| Crystal | Symmetry | System | Method | Remark | Result |
|---|---|---|---|---|---|
| AgF<sub>5</sub>NbO<sub>2</sub>Y | P1, #1 | 300 K | ML-r2SCAN | - | isotopically pure lattice thermal conductivity 1.06 W/(m K) |
| O<sub>6</sub>SY<sub>2</sub> | P2/c, #13 | - | ML-r²SCAN, quasi-harmonic to first order | - | mean linear thermal expansion at 300 K by r2SCAN 8.8 10⁻⁶/K |
| glassy Fe<sub>62</sub>P<sub>13</sub>Ta<sub>25</sub> | - | - | ML-r2SCAN | a learned potential made the glass | density 10.57 g/cm³ |
| AgZnAlSe3 | Cm | - | ML-r2SCAN | - | electronic permittivity by r2SCAN 6.31 |
| F-43m AlP(100) on Fd-3m Ge(111), fit 3 | - | - | ML-r²SCAN+rVV10 with HSE06 band edges | - | valence offset (film less substrate) -1.68 eV |
| InGaSb<sub>2</sub> (112) (P-4m2) [zincblende (110)] with an InP (110) (F-43m) overlayer, lattice match 2 | - | - | ML-r²SCAN+rVV10 | this method failed a lab check | work of separation 1.13 J/m² |
| MgO<sub>3</sub>Zn<sub>2</sub> | Imm2, #44 | Li incorporated on the Mg sublattice (Li<sub>Mg</sub>) | ML-r²SCAN with HSE06 band edges | further charges may be stable | transition level above valence band (0/-1) 0.87 eV |
| Bi (0001) bonded to ZnAl<sub>2</sub>O<sub>4</sub> (001) (spinel type) | - | - | ML-r²SCAN+rVV10 | this method failed a lab check | work of separation 0.36 J/m² |
| TcO<sub>2</sub> in bilayer form | - | - | ML-r²SCAN+rVV10 | this method failed a lab check | work of separation 0.418 J/m² |
| SrRhWO6 | P312 | - | ML-r2SCAN | without LO-TO splitting | top optical phonon 754 cm⁻¹ |
| RuO<sub>2</sub> (110)/single-layer ZrS<sub>2</sub> junction | - | - | ML-r²SCAN+rVV10 | - | unrelaxed work of separation 0.32 J/m² |
| MnSi<sub>2</sub>Zr | Immm, #71 | neutral Si-site vacancy (V<sub>Si</sub>), Si-rich chemical potentials | ML-r2SCAN | - | defect formation energy 2.31 eV |